Surrogate-model predictions for real and hypothetical materials

We ran ML-r²SCAN+rVV10 on InN2Nd in R-3m (T = 300 K) and found that its volumetric specific heat at constant volume is 2.37 MJ/(m³ K).
We ran ML-DFT (r2SCAN) on BInO6Te in P-31c (T = 300 K) and found that its volumetric specific heat at constant volume is 2.54 MJ/(m³ K).
We ran ML-r²SCAN+rVV10 on Tl3La2CeSe6 in Pmna (at 300 K) and found that its volumetric specific heat at constant volume is 1.31 MJ/(m³ K).
When K2CdGe in Cmcm (at 300 K) is calculated with ML-DFT (r2SCAN), the volumetric specific heat at constant volume is 1.21 MJ/(m³ K).
We ran ML-r²SCAN+U on Fe2InO6Pa in R3 (T = 300 K) and found that its volumetric specific heat at constant volume is 2.71 MJ/(m³ K).
We ran ML-r²SCAN+U on F2MgNiO8RuSb2 in P-1 (T = 300 K) and found that its volumetric specific heat at constant volume is 2.67 MJ/(m³ K).
We ran ML-r²SCAN+U on AlCa8O16V3 in P-1 (T = 300 K) and found that its volumetric specific heat at constant volume is 2.74 MJ/(m³ K).
We ran ML-r²SCAN+U on Co3PaO6 in P-1 (at 300 K) and found that its volumetric specific heat at constant volume is 2.77 MJ/(m³ K).